an amorphous SiO$_{2}$–HfO$_{2}$ dielectric stack incorporating a layer of B–Li–O with cation fractions of 75% B and 25% Li was studied in ML-r²SCAN (remark: a learned potential made the glass; this method failed a lab check; the HfO2 is largely crystalline), where its ΔV$_{th}$ equals -0.58 V.

Within ML-r2SCAN+rVV10 with HSE06 band edges, Ge on As's site in As2Se2S (C2/m) (remark: further charges may be stable) is found to have a (-1/0) CTL above the VBM of 0.3 eV.

Silver diffusion via vacancies in AgIn$_{3}$As$_{2}$S$_{2}$ (P$\bar{4}$m2, No. 115) (ion charge: 1, path: the easiest) was studied in ML-HSE06 on a learned potential's paths, where its migration energy barrier equals 0.9 eV.

the β-Al$_{1.5}$In$_{0.25}$Ga$_{0.25}$O$_{3}$–β-Al$_{1.25}$In$_{0.5}$Ga$_{0.25}$O$_{3}$ heterointerface on β-Al$_{0.5}$Ga$_{1.5}$O$_{3}$(001) was studied in an ML model of a dielectric-dependent hybrid + SOC (remark: this method failed a lab check), where its CBO (β-Al$_{1.25}$In$_{0.5}$Ga$_{0.25}$O$_{3}$ − β-Al$_{1.5}$In$_{0.25}$Ga$_{0.25}$O$_{3}$) equals -0.5 eV.

amorphous tantalum-nickel-phosphorus (69 at.% Ta, 26 at.% Ni and 5 at.% P) was studied in ML-r²SCAN (remark: a learned potential made the glass; the modulus is about 15% above a fully relaxed glass's), where its modulus of elasticity in tension equals 153 GPa.

amorphous Si$_{34.3}$Zr$_{3}$O$_{38.9}$N$_{23.8}$ was studied in ML-r2SCAN+rVV10 (remark: a learned potential made the glass), where its modulus of elasticity in tension equals 132 GPa.

Within ML-r²SCAN, a-HfSiO$_{4}$ with a Mn$_{3}$Pt overlayer (remark: a learned potential made the glass) is found to have a work per unit area to separate the interface without relaxation of 1.3 J/m^2.

Within an ML model of the study of a defect (r2SCAN, against HSE06's band edges), nitrogen on the sulfur site (NS) in antimony sulfate (P2$_{1}$/c, No. 14) (remark: further charges may be stable) is found to have an E$_{f}$(defect) at E$_{F}$ = (E$_{V}$ + E$_{C}$)/2 for the most favorable chemical potentials of 3.3 eV.

Within ML-r2SCAN+U, MgGaO3 (Cmcm) is found to have a modulus of rigidity of 62 GPa.

Within ML-r2SCAN+rVV10, CoSi$_{2}$(110)/single-layer InSe is found to have an energy per unit area to separate the interface into unrelaxed slabs of 0.6 J/m^2.

Within ML-HSE06 + SOC, the InP–Al$_{x}$Ga$_{1-x}$As (x = 0.875) heterointerface on GaAs(110) (remark: this method failed a lab check) is found to have a CBO (Al$_{0.875}$Ga$_{0.125}$As − InP) of 0.3 eV.

NbS on AlN(0001) was studied in ML-r2SCAN with HSE06 band edges (remark: this method failed a lab check), where its Φ$_{Bn}$ equals 1.2 eV.

SnMoO$_{5}$ (Cc, No. 9) was studied in ML-r²SCAN, where its electronic dielectric permittivity ε$_{el}$ (r2SCAN meta-GGA) equals 4.6.

Within ML-r²SCAN, the Ta$_{3}$Ru$_{5}$Al$_{2}$ (1 0 0) surface (P4/mbm, No. 127) is found to have an adsorption energy E$_{ads}$ of H at the r2SCAN level of -1.0 eV.

Within ML-r2SCAN with HSE06's shift, amorphous La$_{29.2}$B$_{10.8}$O$_{60}$ (remark: a learned potential made the glass; this method failed a lab check) is found to have a predicted band gap energy by the Tauc method of 5.4 eV.

Within ML-r²SCAN, YNiGa$_{6}$ (P4/mmm, No. 123) is found to have a predicted band gap of 0.0 eV.

Within ML-r2SCAN with HSE06 band edges, Ag on Si's site in Ba2SiO4 (Pnma) (remark: further charges may be stable) is found to have a (-1/0) CTL above the VBM of 2.3 eV.

Within ML-r²SCAN, an amorphous SiO$_{2}$–HfO$_{2}$ dielectric stack incorporating a layer of Cs–Gd–O with cation fractions of 50% Cs and 50% Gd (remark: a learned potential made the glass; this method failed a lab check; the HfO2 is largely crystalline) is found to have a ΔV$_{th}$ of -1.19 V.

Within ML-r2SCAN+rVV10, Na$_{4}$CaGe$_{2}$Se$_{6}$ (C2, No. 5) is found to have an electron effective mass of 0.7 m_e.

R$\bar{3}$c Ga$_{2}$O$_{3}$(0001) grown on Pa$\bar{3}$ PtP$_{2}$(110) was studied in ML-r2SCAN+rVV10 (remark: this method failed a lab check), where its ideal work of separation (W$_{sep}$) equals 1.2 J/m^2.

Within ML-r2SCAN+rVV10, the RbLiMgPo$_{2}$ (1 1 6) surface (I$\bar{4}$m2, No. 119) is found to have an ionization potential (IP) of 4.5 eV.

Within ML-r2SCAN+rVV10 on a learned potential's paths, tellurium diffusion via vacancies in Ni$_{5}$Te$_{3}$S$_{2}$ (C2, No. 5) (ion charge: -2, path: the easiest) is found to have a migration energy barrier of 1.0 eV.

Within ML-r2SCAN+rVV10, the (101) surface of InBAs2 (P-42c) is found to have a surface energy σ of 0.8 J/m^2.

Within ML-r2SCAN and HSE06, V$_{2}$FeB$_{3}$F$_{21}$ (Cmce, No. 64) is found to have a static dielectric constant ε$_{0}$ of 4.6.

Within ML-r2SCAN with HSE06 band edges, carbon on the oxygen site (CO) in tritin tetroxide (P4$_{2}$/mbc, No. 135) (remark: further charges may be stable) is found to have a (-1/0) CTL above the VBM of 0.9 eV.

La$_{2}$MgSb$_{3}$Ga$_{4}$ (P$\bar{4}$m2, No. 115) was studied in ML-r²SCAN, where its modulus of rigidity equals 15 GPa.

Within ML-r²SCAN, BaSc$_{2}$Mn$_{3}$N$_{6}$ (C2, No. 5) is found to have an incompressibility of 126 GPa.

the RbHfAsS (1 0 $\bar{1}$) surface (P2$_{1}$/m, No. 11) (from the bulk band edges) was studied in ML-HSE06, where its ionization potential (IP) equals 3.9 eV.

the Al$_{x}$Ga$_{1-x}$P (x = 0.75)–AlP$_{1-x}$Sb$_{x}$ (x = 0.375) heterointerface on GaP(001) was studied in ML-HSE06 + SOC (remark: this method failed a lab check), where its VBO (Al$_{0.75}$Ga$_{0.25}$P − AlP$_{0.625}$Sb$_{0.375}$) equals -1.2 eV.

Within ML-r²SCAN, La$_{3}$Sc$_{2}$Al$_{3}$Cu$_{5}$Au$_{5}$ (P6$_{3}$mc, No. 186) is found to have a predicted band gap of 0.0 eV.

Within ML-r2SCAN+rVV10, a neutral vacant oxygen site (VO) in FeZrTaO$_{6}$ (P4$_{2}$nm, No. 102) (at the O-rich extreme) is found to have a defect formation enthalpy ΔH$_{f}$ of 4.8 eV.

Within ML-r²SCAN, the W$_{2}$SH (10$\bar{1}$7) surface (R$\bar{3}$m, No. 166) is found to have an electron work function of 4.5 eV.